Task: estimate the ML-r²SCAN+rVV10 with HSE06 band edges result for P63/mmc Ta3AlC2(0001) on F-43m AlSb(110), fit 2 (remark: this method failed a lab check).
Answer: φ$_{Bp}$ 0.85 eV